# Output of a DFT surrogate for materials that may not exist

We ran ML-DFT-r2SCAN on Ba2SrUO6 (R-3) and found that its estimated energy band gap is 2.6 eV.
We ran ML-r2SCAN+rVV10 with HSE06 band edges on a film of Ni(001) on lithium niobate-structured LiTaO3(10−10) and found that its electron barrier height is 1.5 eV.
We ran ML-r2SCAN+rVV10 on AlCa3Ag3Sb4 (#1) (remark: without LO-TO splitting) and found that its highest-frequency Γ mode without LO–TO splitting is 284 cm^-1.
When the ZnGa2Sb(1 1 0) surface (#225) is calculated with ML-DFT-r2SCAN, the electron work function is 4.3 eV.
When amorphous SiO2/HfO2 with an oxide layer of 75% Sn and 25% Sm is calculated with ML-DFT-r2SCAN (remark: a learned potential made the glass; this method failed a lab check; the HfO2 is largely crystalline), the ΔVt is -0.14 V.
When Ti6TaB (P-6m2) is calculated with ML-DFT-r2SCAN, the estimated energy band gap is 0.0 eV.
We ran ML-r2SCAN+rVV10 with HSE06 band edges on BaTe(100) (Fm-3m)/AlP(110) (F-43m) and found that its valence band offset (BaTe relative to AlP) is 0.5 eV.
When the (011) surface of Y3P2S (Immm) is calculated with ML-DFT-r2SCAN, the surface energy is 1.3 J/m2.